Surrogate-model predictions

Calculations on a nearest-neighbor pair of nitrogen substituting for fluorine and molybdenum replacing a calcium atom in fluorite CaF2 with estimated HSE06 (remark: shallow levels aren't counted) yield a -1/-2 charge-state transition energy above the VBM of 7.6 eV.
With ML-HSE06, we obtain for Be on the Mo site next to Ti substituting for Mo in bulk 2H-MoS2 (remark: shallow levels aren't counted) a -1/-2 level relative to the VBM of 0.69 eV.
Calculations on N substituting for O next to a P_Hf substitution in m-HfO2 with ML-estimated HSE06 (remark: shallow levels aren't counted) yield a location of ε(+4/+3) above the valence band edge of 1.68 eV.
With surrogate HSE06, we obtain for a complex of Ag in place of one Si atom and Cl replacing an O atom in hafnon, HfSiO4 (remark: shallow levels aren't counted) a E(+3/+2) − E_VBM of 0.39 eV.
Calculations on a nearest-neighbor pair of a Cu atom at an interstitial site and Li on the Ga site in wurtzite GaN (space group P63mc) with surrogate HSE06 yield a neutral complex dissociation energy of 5.53 eV.
Calculations on the Hf interstitial carrying total charge +2 in GaAs (space group F-43m) (zinc-blende) with ML-predicted HSE06 yield an activation energy for migration of 1.68 eV.
Calculations on Pd on Si's site next to a vacancy of Ge in zinc-blende SiGe (an ordered alloy) with surrogate HSE06 yield a binding energy of the 0 complex of 2.08 eV.
With ML-estimated HSE06, we obtain for the H interstitial directly beside the Co_i defect in bixbyite In2O3 a fixed-charge binding energy for Co_i(+3) + H_i(+1) → Co_i–H_i(+4) of -0.9 eV.
With surrogate HSE06, we obtain for a Sn_La substitution next to substitutional tungsten on the lanthanum sublattice in hexagonal La2O3 a binding energy (positive if they attract) (Sn_La(-1) + W_La(+1) → Sn_La–W_La(0)) of 0.59 eV.
Calculations on a complex of gallium substituting for silicon and tellurium replacing a silicon atom in 4H-SiC with ML-predicted HSE06 yield a complex binding energy, Ga_Si(-1) + Te_Si(0) → Ga_Si–Te_Si(-1) of 0.13 eV.
Calculations on migration of interstitial carbon in AlAs (space group F-43m) (zinc-blende, charge +2) with ML-predicted HSE06 yield a migration barrier of 1.09 eV.
Calculations on La_Cd + V_Cd complex in charge state -1 in CdTe (space group F-43m) (zinc-blende) with ML-predicted r2SCAN yield a hopping barrier for long-range diffusion of 1.45 eV.
Calculations on the Ga_Zr-W_Zr complex in monoclinic ZrO2 (space group P21/c) with estimated HSE06 (remark: shallow levels aren't counted) yield a -2/-3 ionization level above the VBM of 5.18 eV.
Calculations on Si on the N site paired with a Co interstitial in wurtzite AlN with estimated HSE06 (remark: shallow levels aren't counted) yield a thermodynamic +3/+2 level above the valence band of 1.01 eV.
Calculations on Re at a site normally held by Si and O occupying one N site on neighbouring sites in orthorhombic Si2N2O with surrogate HSE06 yield a binding energy (positive if they attract) (O_N(-1) + Re_Si(-1) → O_N–Re_Si(-2)) of 1.42 eV.
With ML-estimated HSE06, we obtain for a complex of Cu substituting for Ga and a H atom at an interstitial site in β-Ga2O3 (space group C2/m) (remark: shallow levels aren't counted) an energy of the 0/-1 transition below the conduction band bottom of 1.82 eV.
With surrogate HSE06, we obtain for Sr on Al's site next to Ti on Al's site in α-Al2O3 (space group R-3c) a Fermi-level-dependent binding energy at the valence band's top of -0.17 eV.
Calculations on the Sb-on-Ti substitution and substitutional Mn on the Ti site on neighbouring sites in anatase TiO2 with ML-estimated HSE06 yield a binding energy at E_F = the conduction band's bottom of 0.13 eV.
With ML-predicted HSE06, we obtain for the Li_Ge-Si_Ge complex in rutile GeO2 (space group P42/mnm) (remark: shallow levels aren't counted) a transition level below conduction band (0/-1) of 2.78 eV.
With ML-r2SCAN, we obtain for N_i in the -1 charge state in LaAlO3 (space group R-3c) (rhombohedral) an energy barrier for diffusion (excluding formation) of 1.33 eV.
Calculations on interstitially diffusing N in charge state +1 in Y2O3 (bixbyite) with ML-r2SCAN yield an energy barrier for diffusion (excluding formation) of 1.82 eV.
Calculations on Ti in place of one Ga atom next to a C_i interstitial in zinc-blende GaP (space group F-43m) with surrogate HSE06 yield a binding energy for Ti_Ga(0) + C_i(0) → Ti_Ga–C_i(0) of 0.93 eV.
With ML-predicted HSE06, we obtain for Re on the W site beside Ga at a S site in bulk 2H-WS2 a neutral complex dissociation energy of 1.42 eV.
Calculations on a nearest-neighbor pair of a nitrogen atom occupying an oxygen site and gallium replacing a silicon atom in zircon, ZrSiO4 with estimated HSE06 (remark: shallow levels aren't counted) yield a transition level for 0/-1 relative to the VBM of 2.17 eV.
With surrogate HSE06, we obtain for the Na_In-V_In pair in InGaZnO4 (space group P2/m) (an ordered alloy) (remark: shallow levels aren't counted) a thermodynamic -4/-5 level above the valence band of 2.49 eV.
With surrogate r2SCAN, we obtain for Cu on Ag moving with a neighbouring V_Ag in Ag (fcc) a rate-limiting migration barrier of 0.77 eV.
Calculations on the nearest-neighbour pair of interstitial Be and a single B atom replacing Si in silicon with ML-estimated HSE06 yield a binding energy with pair and constituents neutral of 1.18 eV.
Calculations on the N_O substitutional defect with a vacancy left by a missing Si atom as its nearest neighbour in quartz (SiO2) (space group P3221) with ML-predicted HSE06 yield a binding energy associated with N_O(0) + v_Si(0) → N_O–v_Si(0) of 3.3 eV.
With ML-estimated HSE06, we obtain for Be on Cu's site next to Sn on Cu's site in Cu2O (space group Pn-3m) (remark: shallow levels aren't counted) a ε(+1/0) referenced to the valence band edge of 1.18 eV.
Calculations on the Ca_In substitutional defect immediately neighbouring the Re-on-In substitution in zinc-blende InP with ML-HSE06 (remark: shallow levels aren't counted) yield a ε(0/-1) referenced to the valence band edge of 1.32 eV.
With ML-predicted r2SCAN, we obtain for interstitial barium diffusion in BAs (space group F-43m) (zinc-blende, charge +2) a rate-limiting migration barrier of 1.63 eV.
With estimated HSE06, we obtain for Sb interstitial with charge -1 in zinc-blende ZnSe an energy barrier for diffusion (excluding formation) of 0.73 eV.